hexagonal WRe$_6$C$_3$N in P6$_3$mc by ML-r²SCAN -> B$_0$ 367 GPa
amorphous Si76B16Ca8 oxynitride with 39% N by ML-r²SCAN (remark: a learned potential made the glass) -> ε(0) 6.10
MgSnP2 in Pna21, Te on Sn's site by ML-r2SCAN with HSE06 band edges (remark: further charges may be stable) -> transition level ε(0/-) measured from the VBM 1.99 eV
NbIr/BAs (001) interface by ML-r2SCAN with HSE06 band edges (remark: this method failed a lab check) -> n-type SBH 1.24 eV